Machine-learning estimates, not calculations

surrogate HSE06 run on diamond-cubic Ge [Fd-3m], P on Ge's site next to interstitial Cu finished: E_bind for neutral pair from neutral constituents (isolated defects minus complex) = 0.12 eV
ML-HSE06 run on CdTe [F-43m], Sb migration by the interstitial mechanism, zinc-blende, charge +2 finished: migration barrier = 0.81 eV
surrogate HSE06 run on h-BN [P63/mmc], Si on B's site next to interstitial Cu finished: E_bind for p-type limit, EF = Ev (isolated defects minus complex) = -1.38 eV
surrogate HSE06 run on tetragonal germania [P42/mnm, tetragonal], Cr diffusing interstitially, rutile, charge state +2 finished: migration barrier = 1.12 eV
surrogate HSE06 run on c-silicon, complex formed by substitutional Au and substitutional O (AuSi–OSi) finished: E_bind for Au_Si¹⁻ + O_Si⁰ ⇌ (Au_Si-O_Si)¹⁻ (isolated defects minus complex) = 1.99 eV
ML-HSE06 run on wurtzite gallium nitride [P63mc, hexagonal], complex formed by Fe on the Ga site and an interstitial Co atom (Fe_Ga–Co_i) finished: E_bind for neutral pair from neutral constituents (isolated defects minus complex) = 1.52 eV
surrogate HSE06 run on o-hafnia [Pca21, orthorhombic], complex formed by Na on the Hf site and Re on the Hf site (NaHf–ReHf) finished: E_bind for Na_Hf³⁻ + Re_Hf⁵⁻ ⇌ (Na_Hf-Re_Hf)⁸⁻ (isolated defects minus complex) = -1.64 eV
estimated HSE06 run on rhombohedral perovskite LAO, complex formed by an Al vacancy defect and an interstitial Fe atom (Vac_Al–Fe_i) finished: E_bind for Vac_Al²⁻ + Fe_i³⁺ ⇌ (Vac_Al-Fe_i)¹⁺ (isolated defects minus complex) = 4.05 eV
ML-HSE06 run on beta-gallium(III) oxide, complex formed by Mn on the Ga site and the Ga self-interstitial (Mn_Ga–Ga_i) finished: E_bind for Fermi level at the host's own trapped hole's level (isolated defects minus complex) = -0.93 eV
surrogate HSE06 run on cubic Y2O3 [Ia-3], B on Y's site next to Ga on Y's site finished: E_bind for B_Y¹⁻ + Ga_Y²⁻ ⇌ (B_Y-Ga_Y)³⁻ (isolated defects minus complex) = 0.52 eV
ML-predicted r2SCAN run on tetragonal tin dioxide [P42/mnm, tetragonal], vacancy-mediated Be diffusion on the Sn sublattice, rutile, charge state -6 finished: migration barrier = 1.84 eV
ML-predicted HSE06 run on monoclinic zirconium dioxide [P21/c, monoclinic], complex formed by Hf on the Zr site and Sb on the Zr site (HfZr–SbZr) finished: E_bind for neutral pair from neutral constituents (isolated defects minus complex) = -0.01 eV
ML-estimated HSE06 run on monoclinic IGZO [P2/m, monoclinic], complex formed by Be on the Ga site and Zr on the Ga site (BeGa–ZrGa), modeled as an ordered alloy (remark: shallow levels aren't counted) finished: ε(0/1+) − Ev = 0.39 eV
ML-HSE06 run on 2H-tungsten disulfide [P63/mmc, hexagonal], complex formed by Ba on the W site and Ti on the W site (BaW–TiW) (remark: shallow levels aren't counted) finished: Ec − ε(2-/1-) = 0.66 eV
surrogate HSE06 run on zinc-blende ZnSe [F-43m], Sn on Zn's site next to Ta on Zn's site finished: E_bind for Sn_Zn⁰ + Ta_Zn⁰ ⇌ (Sn_Zn-Ta_Zn)⁰ (isolated defects minus complex) = 0.31 eV
ML-predicted HSE06 run on orthorhombic disilicon dinitride oxide [Cmc21, orthorhombic], complex formed by Ga on the Si site and an interstitial F atom (Ga_Si–F_i) (remark: shallow levels aren't counted) finished: ε(4-/2-) − Ev = 6.54 eV
surrogate HSE06 run on zinc-blende GaP [F-43m], Se on P's site next to interstitial Cr finished: E_bind for Se_P¹⁺ + Cr_i⁰ ⇌ (Se_P-Cr_i)¹⁺ (isolated defects minus complex) = 0.21 eV
surrogate r2SCAN run on hexagonal beryllium oxide [P63mc, hexagonal], Cu diffusing interstitially, wurtzite, charge state +2 finished: migration barrier = 1.1 eV
ML-r2SCAN run on orthorhombic titanium disilicide [Fddd, orthorhombic], vacancy-mediated B diffusion on the Ti sublattice, C54 finished: migration barrier = 3.21 eV
estimated HSE06 run on bixbyite indium(III) oxide, complex formed by Be on the In site and Se on the O site (BeIn–SeO) finished: E_bind for Be_In¹⁺ + Se_O⁴⁺ ⇌ (Be_In-Se_O)⁵⁺ (isolated defects minus complex) = 3.88 eV
ML-HSE06 run on α-aluminum oxide [R-3c, rhombohedral], complex formed by Be on the Al site and an interstitial Co atom (Be_Al–Co_i) (remark: shallow levels aren't counted) finished: ε(1-/0) − Ev = 7.25 eV
ML-estimated HSE06 run on diamond (carbon), complex formed by substitutional Se and an interstitial O atom (Se_C–O_i) finished: E_bind for neutral pair from neutral constituents (isolated defects minus complex) = 3.51 eV
estimated r2SCAN run on orthorhombic nickel monosilicide [Pnma, orthorhombic], vacancy-mediated As diffusion on the Ni sublattice, orthorhombic finished: migration barrier = 2.28 eV
ML-HSE06 run on alpha-quartz SiO2 [P3221], Lu on Si's site next to P on O's site (remark: shallow levels aren't counted) finished: ε(0/1+) − Ev = 2.87 eV
ML-predicted HSE06 run on wurtzite zinc oxide, complex formed by Cd on the Zn site and a Zn vacancy defect (CdZn–VZn) (remark: shallow levels aren't counted) finished: ε(1+/2+) − Ev = 0.06 eV
ML-r2SCAN run on cubic silicon carbide [F-43m, cubic], vacancy-mediated S diffusion on the C sublattice, 3C, charge state +2 finished: migration barrier = 5.32 eV
surrogate HSE06 run on anatase titanium dioxide, complex formed by B on the Ti site and a Ti vacancy defect (BTi–VTi) finished: E_bind for B_Ti¹⁺ + Vac_Ti⁰ ⇌ (B_Ti-Vac_Ti)¹⁺ (isolated defects minus complex) = 1.16 eV
estimated HSE06 run on cubic gallium arsenide [F-43m, cubic], F diffusing interstitially, zinc-blende, charge state +1 finished: migration barrier = 1.76 eV
surrogate r2SCAN run on cubic aluminum arsenide [F-43m, cubic], Mo diffusing interstitially, zinc-blende, charge state +2 finished: migration barrier = 1.5 eV
ML-predicted HSE06 run on tetragonal hafnium silicate [I41/amd, tetragonal], complex formed by In on the Si site and P on the Hf site (InSi–PHf) (remark: shallow levels aren't counted) finished: ε(4-/2-) − Ev = 6.26 eV
surrogate HSE06 run on monoclinic HZO [Pc, monoclinic], complex formed by As on the O site and an interstitial Li atom (As_O–Li_i), modeled as an ordered alloy (remark: shallow levels aren't counted) finished: ε(2+/4+) − Ev = 2.03 eV
ML-predicted HSE06 run on 2H-WSe2 [P63/mmc], Sc on W's site next to Ta on W's site (remark: shallow levels aren't counted) finished: ε(2-/1-) − Ev = 0.79 eV